- (100) ordered Sc3Al3.6Ga5.4Ru2 surface in Immm, no. 71: ML-r²SCAN specific surface energy 1.5 J/m²
- (001) Ba5Ge2N6 surface in Cm, no. 8: ML-r²SCAN+rVV10 specific surface energy 0.7 J/m²
- (101) Mn2Ni9Zn surface in Pmmm, no. 47: ML-r²SCAN specific surface energy 2.3 J/m²
- (01-13) BaTi2N3 surface in P-3m1, no. 164: ML-r²SCAN specific surface energy 0.6 J/m²